{"formula": "PbHgNa2", "sg": "No. 216", "case": "(331) slab", "xc": "ML-r²SCAN", "surface energy [J/m2]": 0.4}
{"formula": "PtO2N2", "sg": "R-3m", "case": "interstitial H", "xc": "ML-DD-RSH-CAM", "remark": "further charges may be stable", "transition level above valence band (+1/0) [eV]": 2.7}